ML-r²SCAN+rVV10 with HSE06 band edges predicts that molybdenum(110) on yttrium orthoaluminate (001) has a φBn of 3.03 eV.
ML-r²SCAN+rVV10 with HSE06 band edges gives copper(001) on Al2SiO5(101) a φBn of 2.73 eV.
ML-r²SCAN+rVV10 with HSE06 band edges predicts that palladium(001) on lithium fluoride (001) has a φBn of 6.48 eV.
ML-r²SCAN+rVV10 with HSE06 band edges gives gallium(010) on lead tungstate (001) a φBn of 1.18 eV.
ML-r²SCAN+rVV10 with HSE06 band edges predicts that niobium(110) on lithium phosphate (010) has a φBn of 3.29 eV.
ML-r²SCAN+rVV10 with HSE06 band edges predicts that iridium(001) on lithium oxide (110) has a φBn of 3.75 eV.
ML-r²SCAN+rVV10 with HSE06 band edges gives silver(111) on sodium tantalate (001) a φBn of 0.27 eV.
ML-r²SCAN+rVV10 with HSE06 band edges predicts that iridium(111) on zinc metatitanate (10−14) has a φBn of 1.84 eV.
ML-r²SCAN+rVV10 with HSE06 band edges predicts that chromium(110) on strontium oxide (110) has a φBn of 0.90 eV.
ML-r²SCAN+rVV10 with HSE06 band edges gives Os(0001) on SrO(001) (rock salt structure) a φBn of 2.77 eV.
ML-r²SCAN+rVV10 with HSE06 band edges predicts that Bi(0001) on ZnTiO3(0001) (ilmenite structure) has a φBn of 2.25 eV.
ML-r²SCAN+rVV10 with HSE06 band edges gives Sn(100) on LaAlO3(10−14) (rhombohedral perovskite structure) a φBn of 1.38 eV.
ML-r²SCAN+rVV10 with HSE06 band edges gives Pt3Sn(111) on antimony trioxide (100) a φBn of 1.50 eV.
ML-r²SCAN+rVV10 with HSE06 band edges gives titanium(0001) on boron oxide (01−11) a φBn of 3.19 eV.
ML-r²SCAN+rVV10 with HSE06 band edges gives silver(001) on yttrium oxyfluoride (0001) a φBn of 2.90 eV.
ML-r²SCAN+rVV10 with HSE06 band edges gives palladium(001) on lithium niobate (11−20) a φBn of 1.37 eV.
ML-r²SCAN+rVV10 with HSE06 band edges predicts that gallium(010) on K-terminated potassium magnesium fluoride (001) has a φBn of 5.61 eV.
ML-r²SCAN+rVV10 with HSE06 band edges predicts that rhodium(111) on β-gallia-structured alumina(100) has a φBn of 3.00 eV.
ML-r²SCAN+rVV10 with HSE06 band edges gives CuZn(110) on zinc fluoride (110) a φBn of 1.33 eV.
ML-r²SCAN+rVV10 with HSE06 band edges predicts that copper(001) on boron oxide (01−11) has a φBn of 2.99 eV.
ML-r²SCAN+rVV10 with HSE06 band edges predicts that palladium(111) on Sr-terminated strontium stannate (010) has a φBn of 1.10 eV.
ML-r²SCAN+rVV10 with HSE06 band edges predicts that nickel monoaluminide (110) on barium fluoride (110) has a φBn of 2.90 eV.
ML-r²SCAN+rVV10 with HSE06 band edges predicts that Fe(110) on BeO(11−20) (wurtzite structure) has a φBn of 4.96 eV.
ML-r²SCAN+rVV10 with HSE06 band edges predicts that titanium aluminide (101) on zinc aluminate (001) has a φBn of 1.87 eV.